Estimates for ideal, clean interfaces

1. Ti5Se4(100) [I4/m] on top of Cu2SnTe3(010) [Imm2]: surrogate r2SCAN+rVV10 work of separation 0.9 J/m^2
2. P-62m Pt2Ge(10-10) on Ibam Ba2ZnAs2(010): surrogate r2SCAN+rVV10 (remark: this method failed a lab check: work of separation) work of separation 1.9 J/m^2
3. Pmn21 Te2SO7(010) on R-3m Ba2PCl(10-14): surrogate r2SCAN+rVV10 work of separation 0.5 J/m^2
4. ZnTiO3(0001) [R-3] on top of SiO2(101) [P41212]: surrogate r2SCAN+rVV10 work of separation 2.1 J/m^2
5. MoO2(10-1) [P21/c] on top of Sb(0001) [R-3m]: surrogate r2SCAN+rVV10 work of separation 0.3 J/m^2
6. PtSi(011) [Pnma] on top of MgAg(100) [Pm-3m]: surrogate r2SCAN+rVV10 work of separation 2.1 J/m^2
7. LuIr2(100) [Fd-3m] on top of ZnS(110) [F-43m]: surrogate r2SCAN+rVV10 (remark: this method failed a lab check: work of separation) work of separation 1.7 J/m^2
8. Sr2SnS4(100) [Ama2] on top of Cu2SiS3(010) [Cc]: surrogate r2SCAN+rVV10 work of separation 0.4 J/m^2
9. SrZnO2(101) [Pnma] on top of MgSiAs2(110) [I-42d]: surrogate r2SCAN+rVV10 work of separation 1 J/m^2
10. Ta5Si3(101) [I4/mcm] on top of SrIn2O4(100) [Pnma]: surrogate r2SCAN+rVV10 (remark: this method failed a lab check: work of separation) work of separation 3.7 J/m^2
11. Pnma Pt2Ge3(100) on Cmcm HfTe5(010): surrogate r2SCAN+rVV10 work of separation 0.8 J/m^2
12. I4/mcm Ni2B(101) on I4/mmm NbPd3(001): surrogate r2SCAN+rVV10 work of separation 4.5 J/m^2